# Estimates from a network trained on simulations for real and hypothetical materials (not first-principles results)

ML-r2SCAN run on crystalline Au3Tc/a-Al2O3 (remark: a learned potential made the glass; this method failed a lab check) finished: effective work function of the metal on the dielectric = 5.01 eV
ML-r2SCAN run on hexagonal lanthanum (La) [P63/mmc], platinum dissolved at low concentration finished: solution enthalpy referenced to the pure solute element = -1.62 eV
ML-r²SCAN+rVV10 with HSE06 band edges run on Pd(111) on KBr(110) (rock salt structure) finished: φBn = 2.54 eV
ML-HSE06 run on tetragonal Zr2Pt2GaBi [I-42d] finished: electronic part of the relative permittivity (εel) = 16.6
ML-r2SCAN run on orthorhombic Sc2Au2Ge [Immm], (010) facet finished: r²SCAN adsorption energy of H = -0.52 eV
ML-r2SCAN run on melt-quenched amorphous Y65Mo35 (at.%) (remark: a learned potential made the glass; the modulus is about 15% above a fully relaxed glass's) finished: Young's modulus (Y) = 47.0 GPa
ML-r2SCAN run on orthorhombic U3Ta3Ti2Ir4O2 [Cmm2] finished: E_form = -1.25 eV atom⁻¹
ML-r²SCAN with HSE06 band edges run on orthorhombic copper zinc germanium sulfide (Cu2ZnGeS4) [Pmn21], point defect Ag_Zn (remark: further charges may be stable) finished: donor level (+/0) above Ev = 0.01 eV
ML-r²SCAN+U run on rhombohedral CdMnO3 [R-3c], (10-14) facet finished: VBM depth below vacuum = 6.64 eV
ML-r²SCAN with HSE06's shift run on amorphous Ti78Zr14Nb8 oxide (remark: a learned potential made the glass; this method failed a lab check) finished: estimated Tauc optical gap = 4.05 eV
ML-HSE06 + SOC run on In0.625Al0.3125Ga0.0625P/GaAs0.8125P0.1875 on GaAs(001) (remark: this method failed a lab check) finished: band offset CBM(GaAs0.8125P0.1875) − CBM(In0.625Al0.3125Ga0.0625P) = -0.18 eV
ML-r2SCAN run on Te9Mg4Sb9 [Pbam] finished: E_form = -0.38 eV atom⁻¹
ML-r²SCAN+rVV10 run on monoclinic Yb(NO3)(OH)2 [P21], (10-1) facet finished: E_surf = 0.59 J/m^2
ML-HSE06 run on MoSbOF9 [P21/c] finished: estimated VBM–CBM gap = 5.62 eV
ML-r²SCAN+rVV10 with HSE06 band edges run on monolayer MoS2 on Pd(110) (remark: this method failed a lab check) finished: φBn = 0.91 eV
ML-HSE06 + SOC run on GaAs0.5P0.5/Si0.6875Ge0.1875Sn0.125, coherently strained to (110)-oriented GaAs (remark: this method failed a lab check) finished: band offset VBM(GaAs0.5P0.5) − VBM(Si0.6875Ge0.1875Sn0.125) = -0.38 eV